# Properties predicted by machine learning for real and hypothetical materials (not first-principles results)

Task: estimate the ML-r2SCAN+rVV10 result for a R-3m Sb2Te3(0001)/Pnma Ba3GeO(010) junction (remark: this method failed a lab check).
Answer: work per unit area to separate the interface into two free surfaces 0.73 J m-2

Task: estimate the ML-r2SCAN with HSE06's shift result for a-Ba31As11Te58 (at.%) (remark: a learned potential made the glass; this method failed a lab check).
Answer: estimated band gap energy by the Tauc method 1.45 eV

Q: What does ML-r2SCAN+rVV10 give for a (01-12)-oriented surface of AlSc2Ti3 [No. 166]?
A: The surface energy γ is 1.81 J m-2.

Task: estimate the ML-r²SCAN result for Ag2GaSc8 [No. 12].
Answer: Drude plasma energy ħΩ_p 1.49 eV

Task: estimate the ML-r2SCAN+rVV10 result for Bi(0001)/PdCoO2(01−11) (delafossite structure) (remark: this method failed a lab check).
Answer: reversible work per unit area to separate the interface into two free surfaces 1.10 J m-2

Q: What does ML-r2SCAN+rVV10 give for GeMg23S32Zn8 [No. 111]?
A: The static dielectric constant ε_0 is 7.6.

Task: estimate the ML-r2SCAN+rVV10 result for amorphous Te87P13 oxide (remark: a learned potential made the glass).
Answer: energy of formation -1.26 eV per atom

Task: estimate the ML-r²SCAN result for Ba2Y2AlCu [I4mm].
Answer: Drude plasma energy ħΩ_p 2.20 eV